- U$_{2}$AlTiP [P2$_{1}$/m]: ML-r2SCAN (remark: without LO-TO splitting) ω$_{max}$(Γ) 385 cm⁻¹
- Cs₅Ta₂Nb₃O₁₀F₁₀ [Pc]: ML-r2SCAN (remark: without LO-TO splitting) ω$_{max}$(Γ) 954 cm⁻¹
- Ca5(NbO4)3F [C2]: ML-r2SCAN (remark: without LO-TO splitting) ω$_{max}$(Γ) 825 cm⁻¹
- Na$_{3}$Cu$_{3}$O$_{4}$ [C2/m]: ML-r²SCAN+U (remark: without LO-TO splitting) ω$_{max}$(Γ) 607 cm⁻¹